| crystal | space group | theory | hole mass [m_e] |
|---|---|---|---|
| tetragonal ordered ZnSi0.5Sn0.5S3O12 | P-42m | ML-r2SCAN | 9.4 |
| triclinic Bi2NiF12 (bismuth nickel fluoride) | P-1 | ML-r2SCAN+rVV10 | 20.0 |
| monoclinic ordered Mn2Sn0.5Ge0.5O4 | P2_1 | ML-r2SCAN+U | 6.1 |
| tetragonal Sr3Zn5Sc2O11 (strontium zinc scandium oxide) | P-4m2 | ML-r2SCAN | 1.81 |